ML estimates for possibly hypothetical materials (not simulated directly).

Within ML-DFT (r2SCAN), a neutral vacant strontium site in Sr2AuSb2 (space group C2/m, #12) (Sr-rich) is found to have a defect formation energy of 2.84 eV.
amorphous Al96La4 oxide was studied in ML-r2SCAN+rVV10 (remark: a learned potential made the glass), where its elastic modulus (E) equals 153 GPa.
K on 3C-SiC(001) was studied in ML-r2SCAN with HSE06 band edges (remark: this method failed a lab check), where its n-type barrier height equals 0.77 eV.
Mg2Mn2GaGe5Pt3Rh4 (space group Amm2, #38) was studied in ML-DFT (r2SCAN), where its shear modulus G equals 58 GPa.